PaLaSr2O6 in P21/c was studied in ML-r2SCANh (remark: without LO-TO splitting), where its highest phonon wavenumber at q = 0 (without LO–TO splitting) equals 686 cm⁻¹.
Within ML-r2SCAN with hybrid band edges, amorphous In0.7Hf0.3O1N0.43 on 4H-SiC (remark: a learned potential made the glass; this method failed a lab check) is found to have a conduction band offset (insulator relative to the semiconductor) of -1.8 eV.
Within ML-DFT (r2SCAN), ordered CdTe0.75S0.25 in P-43m is found to have a bulk elastic modulus of 44 GPa.
Fe2BeLiSO4F6 in I-4 was studied in ML-r2SCAN+U, where its mh* equals 44 mₑ.
GePdO4 in I-4 was studied in ML-r2SCAN0, where its E_f equals -1.0 eV/atom.
Within ML-r2SCAN+rVV10 with HSE06 band edges, P63/mmc Co(10-10) on Fm-3m CaO(100) (remark: this method failed a lab check) is found to have an Ec − EF at the interface of 2.4 eV.
Within ML-r2SCAN+rVV10 with HSE06 band edges, an Os (10-10)/AlP (100) Schottky contact (remark: this method failed a lab check) is found to have an Ec − EF at the interface of 1.0 eV.
F in an interstitial position in ScCu2YTe2Se2 in R3m was studied in an ML model of the study of a defect (r2SCAN, against HSE06's band edges) (remark: further charges may be stable), where its E_form (mid-gap Fermi level, growth conditions favoring the defect) equals 1.1 eV.
Y3Te4 in I-43d was studied in ML-r2SCAN+rVV10, where its average linear thermal expansivity at room temperature equals 19 ×10⁻⁶ K⁻¹.
Cu2AsF6 in C2/c was studied in ML-r2SCAN+U, where its Drude plasma energy ħΩ_p equals 1.0 eV.
GaIn6Cd9TlSrTe22 in P-1 was studied in ML-r2SCAN+rVV10, where its estimated electronic band gap equals 0.8 eV.
Within ML-DFT (r2SCAN), a (10-10) slab of Hf2O in P63/mmc is found to have an E_vac − EF of 3.9 eV.
A missing Rb atom in Ag3LaRbFrTe4 in R-3m (in the growth that favours it most) was studied in ML-r2SCAN+rVV10 with HSE06 band edges (remark: further charges may be stable), where its formation energy (EF = Eg/2) equals -0.1 eV.
Within ML-r2SCAN+rVV10, Cs2PbCl6 (110) with a BaNb4O6 (100) overlayer (remark: this method failed a lab check) is found to have a work of separation (WoS) of 2.0 J m⁻².
Within ML-DFT (r2SCAN), the (013) surface of La4As7Pd7Pb3 in F222 is found to have a CO adsorption energy using the regularized-restored SCAN (r²SCAN) functional of -1.1 eV.
A (20-1) slab of MnSi2S6 in C2/m was studied in ML-DFT (r2SCAN), where its ionisation energy equals 6.3 eV.
AuCu9Pd2 in P4/mmm was studied in ML-DFT (r2SCAN), where its Drude plasma energy ħΩ_p equals 6.6 eV.
a rhombohedral BaTiO3 (11-20)/GaP (100) stack was studied in ML-r2SCAN+rVV10 with HSE06 band edges, where its VBO (film − the substrate) equals -3.1 eV.
Within ML-r2SCAN+U, a neutral missing F atom in Be2AgCsF6 in C2/c (F-rich) is found to have a defect formation enthalpy ΔHf of 5.6 eV.
Within ML-r2SCAN+rVV10 with HSE06 band edges, Fm-3m CaF2(111) on P-3m1 MgO2H2(0001) is found to have a VBO (film − the substrate) of -3.3 eV.
a-Ge17Sb31Te52 was studied in ML-r2SCAN+D3 (remark: a learned potential made the glass), where its estimated band gap excluding tail states equals 0.9 eV.
Within ML-DFT (r2SCAN), Cr5KS8 in C2/m is found to have an estimated electronic band gap of 1.2 eV.
Mn on the Sc site in Sc8NpMg7K9Te25 in P21/c was studied in ML-DD-RSH-CAM (remark: further charges may be stable), where its (0/-) charge transition level above the VBM equals 0.4 eV.
Au2Fe3Cd3Ta3K in Pm was studied in ML-DFT (r2SCAN), where its Drude plasma energy ħΩ_p equals 2.5 eV.